# Surrogate-model predictions for possibly hypothetical materials (not first-principles results)

amorphous Zr0.62Y0.22Ti0.16O1.89
functional: ML-r2SCAN+rVV10
remark: a learned potential made the glass
formation energy per atom: -3.7 eV atom⁻¹